Surrogate-model predictions

Compound; Theory; Remark; Work of separation [J/m2]
Pm-3m LaPb3(110) on F-43m GaAs(110); estimated r2SCAN+rVV10; this method failed a lab check: work of separation; 0.96
CdTe (100) (F-43m) covered by Pt (110) (Fm-3m); estimated r2SCAN+rVV10; this method failed a lab check: work of separation; 2.41
NbRu (101) (P4/mmm) covered by ZrB2 (11-20) (P6/mmm); estimated r2SCAN+rVV10; -; 4.57
La (111)–V2C (110) (ζ-Fe2N structure) interface; estimated r2SCAN+rVV10; this method has passed no lab check, and failed one on pairs that react; 3
C (110) (Fd-3m) covered by TaRu (101) (P4/mmm); estimated r2SCAN+rVV10; this method failed a lab check: work of separation; 5.15
Mo (110)–BN (0001) (layered boron nitride structure) interface; estimated r2SCAN+rVV10; this method failed its lab check; 1.04
Ga7Te10 (01-12) (R32) covered by Sr2GeSe4 (010) (Ama2); estimated r2SCAN+rVV10; -; 0.59
RbAu (100) (Pm-3m) covered by AcH2 (110) (Fm-3m); estimated r2SCAN+rVV10; this method failed a lab check: work of separation; 0.87
PbBr2 (001) (Pnma) covered by NbAs (101) (I4_1md); estimated r2SCAN+rVV10; this method failed a lab check: work of separation; 1.02
P63/mcm Hf5Si3(10-10) on P-3m1 Sc2C(01-11); estimated r2SCAN+rVV10; -; 3.06
KLaTe2 (0001) (R-3m) covered by Cd (0001) (P6_3/mmc); estimated r2SCAN+rVV10; this method failed a lab check: work of separation; 0.24
FeNi3 (111) (Pm-3m) covered by Th (100) (Fm-3m); estimated r2SCAN+rVV10; -; 3.69
GaN (100) (F-43m) covered by Ca4Sb2O (001) (I4/mmm); estimated r2SCAN+rVV10; -; 2.78
F-43m TaRuSb(100) on Fm-3m CoO(100); estimated r2SCAN+rVV10; -; 1.63
ScAlN2 (010) (Pmc2_1) [wurtzite (10-10)] covered by NdPdBi (110) (F-43m); estimated r2SCAN+rVV10; -; 1.73
As2Te3 (001) (C2/m) covered by BaMg2Bi2 (10-11) (P-3m1); estimated r2SCAN+rVV10; -; 0.49
C2/m Sr2Ru3O10(100) on Pm-3n Cr3Si(111); estimated r2SCAN+rVV10; -; 3.6
Nb3Al2C (100) (P4_132) covered by V3Sb (100) (Pm-3n); estimated r2SCAN+rVV10; -; 4.47
Nb2C (100) (Pnma) covered by SrMg (111) (Pm-3m); estimated r2SCAN+rVV10; -; 2.89
P212121 ZnO2H2(001) on Fm-3m Na2Te(110); estimated r2SCAN+rVV10; -; 0.9
LaAlO3 (11-20) (R-3c) covered by AlP (110) (F-43m); estimated r2SCAN+rVV10; -; 2.34
MgTe2 (100) (Pa-3) covered by Al (111) (Fm-3m); estimated r2SCAN+rVV10; this method failed a lab check: work of separation; 0.89
NdScO3 (100) (Pnma) covered by PdS2 (001) (Pbca); estimated r2SCAN+rVV10; -; 0.64
Sr4As2O (001) (I4/mmm) covered by Nb2C (100) (Pnma); estimated r2SCAN+rVV10; this method failed a lab check: work of separation; 2.2
RuSb2 (110) (Pnnm) covered by Ru (10-11) (P6_3/mmc); estimated r2SCAN+rVV10; this method failed a lab check: work of separation; 2.71
CaCrO4 (110) (I4_1/amd) covered by Hf (10-11) (P6_3/mmc); estimated r2SCAN+rVV10; this method failed a lab check: work of separation; 3.66
RuSb2 (101) (Pnnm) covered by ThRh3 (110) (Pm-3m); estimated r2SCAN+rVV10; this method failed a lab check: work of separation; 3.4
CoSi2 (111) (Fm-3m) covered by Pt2B (0001) (P6_3/mmc); estimated r2SCAN+rVV10; -; 3.31
Ti (10-11) (P6_3/mmc) covered by Na (110) (Im-3m); estimated r2SCAN+rVV10; -; 1.2
Hf5Ge3 (10-10) (P6_3/mcm) covered by Pd (100) (Fm-3m); estimated r2SCAN+rVV10; -; 5.47
Y2C (10-14) (R-3m) covered by Nb2B3 (010) (Cmcm); estimated r2SCAN+rVV10; -; 2.68
P63/mmc Tb(0001) on R-3c Cr2O3(0001); estimated r2SCAN+rVV10; this method failed a lab check: work of separation; 3.42